Estimates for ideal, clean interfaces

ML-estimated r2SCAN+rVV10 predicts that the NiSi(001)/ThIr₅(112̄1) interface has an ideal work of separation (W_sep) of 4.59 J m⁻².
ML-estimated r2SCAN+rVV10 predicts that Pm-3m TbZn(100) on P63/mmc Ti(10-10) has an ideal work of separation (W_sep) of 3.26 J m⁻².
ML-estimated r2SCAN+rVV10 predicts that the MgPd(110)/LuIr₂(100) interface has an ideal work of separation (W_sep) of 3.13 J m⁻².
ML-estimated r2SCAN+rVV10 gives Fd-3m ZnCr2O4(100) on C2/m Al2O3(100) an ideal work of separation (W_sep) of 1.22 J m⁻².
ML-estimated r2SCAN+rVV10 predicts that P42/mnm SnO2(100) on Pnma Ca2Si(001) has an ideal work of separation (W_sep) of 2.23 J m⁻².
ML-estimated r2SCAN+rVV10 predicts that R32 Ni3S2(10-11) on P-3m1 Ag2F(01-11) has an ideal work of separation (W_sep) of 1.12 J m⁻².
ML-estimated r2SCAN+rVV10 gives the LaPd₃(100)/TaAs(101) interface an ideal work of separation (W_sep) of 3.2 J m⁻².
ML-estimated r2SCAN+rVV10 gives P-6m2 WC(10-10) on Pnma BaCu2S2(100) (remark: this method failed a lab check: work of separation) an ideal work of separation (W_sep) of 1.98 J m⁻².
ML-estimated r2SCAN+rVV10 gives the NiGe(101)/Pd₂B(010) interface an ideal work of separation (W_sep) of 2.86 J m⁻².
ML-estimated r2SCAN+rVV10 gives the LuS(100)/FePt(101) interface an ideal work of separation (W_sep) of 2.51 J m⁻².
ML-estimated r2SCAN+rVV10 predicts that the V₃B₂(110)/PdTe(101̄0) interface has an ideal work of separation (W_sep) of 3.38 J m⁻².
ML-estimated r2SCAN+rVV10 gives Pm-3m CsPbF3(110) on I-42d CuInSe2(110) an ideal work of separation (W_sep) of 0.56 J m⁻².
ML-estimated r2SCAN+rVV10 gives the LaOCl(001)/ZnCr₂O₄(100) interface an ideal work of separation (W_sep) of 1.33 J m⁻².
ML-estimated r2SCAN+rVV10 predicts that the ScGe₂(021)/Co₂B(211) interface has an ideal work of separation (W_sep) of 3 J m⁻².
ML-estimated r2SCAN+rVV10 predicts that the Zn(101̄0)/RuO₂(101) interface has an ideal work of separation (W_sep) of 1.57 J m⁻².
ML-estimated r2SCAN+rVV10 predicts that the Tb(0001)/LiCl(100) interface (remark: this method failed a lab check: work of separation) has an ideal work of separation (W_sep) of 0.39 J m⁻².